# Output of a DFT surrogate

Ru (P6₃/mmc, No. 194), germanium dissolved at low concentration by ML-r²SCAN → heat of solution from its element 0.22 eV
W(110) on TiO2-terminated SrTiO₃(001) (cubic perovskite structure) by ML-r2SCAN+rVV10 with HSE06 band edges → electron barrier 0.16 eV
Pm-3m Fe4N(100) on R3m Sb2TeSe2(0001) by ML-r2SCAN+rVV10 with HSE06 band edges (remark: this method failed a lab check) → electron barrier -0.14 eV
Na1 O3 P1 (Cc, No. 9) by ML-r²SCAN → static permittivity 5.14
Ba3 Co1 N2 O1 (P4/mmm, No. 123) by ML-r²SCAN → energy of formation -1.18 eV/atom
Fe₀.₆Nd₀.₄O₁.₀₉N₀.₂₇/GaN by ML-r2SCAN with hybrid band edges (remark: a learned potential made the glass; this method failed a lab check; 4f levels left out) → electron barrier 1.06 eV
Al6 B1 Pd2 Rh2 (C2/m, No. 12) by ML-r²SCAN → shear modulus 69 GPa
MgPb3O6 (Ccce) by ML-r²SCAN (remark: without LO-TO splitting) → top optical phonon 570 cm-1
Au (Fm-3m), dilute La solute by ML-r²SCAN → heat of solution from its element -2.16 eV
Fe₀.₄₅Co₀.₂₁Cr₀.₁₅Ge₀.₁₉ metallic glass by ML-r²SCAN (remark: a learned potential made the glass) → density 7.78 g/cm³
Zn₃Ru/ZrO₂ by ML-r²SCAN (remark: a learned potential made the glass; this method failed a lab check) → effective work function 3.84 eV
C₂₄H₂₀N₂O₆ (P-1, No. 2), F substitutional on O, at the chemical potential limit most favorable to the defect by ML-r2SCAN with HSE06 band edges (remark: further charges may be stable) → formation energy with Fermi level in mid gap 1.36 eV
Sn₄As₃/AlAs(001) metal-semiconductor junction by ML-r2SCAN with HSE06 band edges (remark: this method failed a lab check) → electron barrier 0.87 eV
film of PbFCl-type LaSF(001) on cubic CaO(100) by ML-r2SCAN+rVV10 with HSE06 band edges → valence offset (film less substrate) -1.09 eV
TeO2 (P42/mbc), (100) surface, from the bulk band edges by ML-HSE06 → ionization energy 7.30 eV
B3 Cs1 O9 Zn4 (P2/c, No. 13), (001) facet, from the bulk band edges by ML-HSE06 → ionization energy 6.14 eV
Mn solute in Al at 550 K by ML-r²SCAN → free energy of segregation to grain boundaries -0.10 eV
1L BiOBr supported on Ta₂Se by ML-r2SCAN+rVV10 with HSE06 band edges (remark: this method failed a lab check) → electron barrier -0.41 eV
amorphous Hf95Zr5 oxynitride with 50% N by ML-r²SCAN (remark: a learned potential made the glass) → static dielectric constant 25.5
amorphous silicon aluminum scandium oxynitride (Al/(Si+Al+Sc) = 0.22, Sc/(Si+Al+Sc) = 0.06, N/(N+O) = 0.16) by an ML model of a learned potential → density 2.55 g/cm³
Bi1 Sb1 Zr4 (I4mm, No. 107) by ML-r²SCAN → shear modulus 34.7 GPa
As2 Nd1 O9 Ta1 (R3, No. 146), (0001) facet by ML-r²SCAN (remark: 4f levels left out) → ionization energy 7.06 eV
Bi3InSnS2 (R-3m) by ML-r²SCAN (remark: without LO-TO splitting) → top optical phonon 239 cm-1
CaSeO4 (P63) by ML-r²SCAN → mean lattice thermal conductivity with one isotope of each element at 300 K by the Boltzmann equation in r2SCAN 1.63 W/(m K)
C2 Cd1 O6 Rb2 (R-3m, No. 166) by ML-r²SCAN → hole mass 2.56 m_e
LaScO₃–LaIn₀.₇₅Al₀.₂₅O₃ heterointerface, (001) orientation, at the in-plane lattice constant of BaZrO₃ by an ML model of a dielectric-dependent hybrid + spin-orbit coupling (remark: this method failed a lab check) → hole barrier from the first layer into the second -0.14 eV
As2 Bi1 Na3 Se6 (P-1, No. 2), (100) facet by ML-r²SCAN → surface energy 0.21 J/m2
orthorhombic ZnSiO₃ pyroxene by ML-r²SCAN → static permittivity 8.0
film of trigonal GeO₂(10-10) on trigonal MgI₂(0001) by ML-r2SCAN+rVV10 with HSE06 band edges → valence offset (film less substrate) -2.80 eV
Co2VGe (Fm-3m), (110) surface by ML-r²SCAN → work function 4.59 eV
Cu3 Ga2 Se2 (R-3m, No. 166), neutral vacancy on the Cu sublattice, Cu-rich chemical potentials by ML-r²SCAN → defect formation energy -0.11 eV
Fr3CdSn2Br9 (Pnma), (001) surface by ML-r2SCAN+rVV10 → surface energy 0.22 J/m2